trigonal La₂InO (P3m1, No. 156) | ML-r2SCAN | bulk modulus B 59 GPa
monoclinic Nb₂WS₂O₁₄ (Cm, No. 8) | ML-r²SCAN+rVV10 | bulk modulus B 66 GPa
tetragonal CoRh₄Ga₅ (P4/mmm, No. 123) | ML-r2SCAN | bulk modulus B 205 GPa
triclinic La₄Zr₃S₁₂ (P1̄, No. 2) | ML-r2SCAN | bulk modulus B 69 GPa